A fitted model's guesses for known or invented materials (not calculations).

| formula | space group | case | method | result |
|---|---|---|---|---|
| monoclinic MnCoAs₂O₇ | C2 | neutral vacancy on the oxygen sublattice (V_O), oxygen-rich environment | ML-r2SCAN+U | ΔE_f 2.11 eV |
| tetragonal Hf₂Ni₂InBi(110) slab | I-42d | from the bulk band edges | ML-r²SCAN | ionisation energy 4.26 eV |
| orthorhombic ScTeI | Pmmn | - | ML-r2SCAN+rVV10 | formation energy from the elements -1.45 eV per atom |
| Ti₃Pd₅ on Ge (110) | - | - | ML-r²SCAN | interfacial energy σ 0.20 J m⁻² |
| BaSc2Se4 | P2/m | - | ML-r²SCAN | shear modulus of elasticity 27.8 GPa |
| orthorhombic Al₂Zr₃N₆ | Cmcm | - | ML-HSE06 | estimated band gap 1.05 eV |
| Pd | - | O as a dilute alloying solute | ML-r²SCAN | heat of solution with respect to the pure elemental solute 0.49 eV |
| trigonal AlSCl(11-22) slab | P3m1 | - | ML-r2SCAN+rVV10 | specific surface energy 0.42 J m⁻² |